Machine-learning estimates for real and hypothetical materials.

ML-r2SCAN+rVV10 run on In15RhBi4 (P4/mmm) finished: CIELAB lightness = 90.0
ML-r2SCAN run on Hf2ZrIr9 (P4/mmm) finished: interband contribution to ε2 at 0.5 eV = 41.2
ML-r2SCAN run on Mn12 Nb2 Sc8 W3 (Fmmm, #69) finished: magnetization = 0.086 T
ML-r2SCAN run on DyCoCd (Cmcm) finished: universal anisotropic index = 0.52